Surrogate-model predictions

At the ML-HSE06 level, In on Hf's site next to Si on O's site in HfO2 (space group Pca21) shows a binding energy (positive if they attract) (between neutral defects) of 3.03 eV.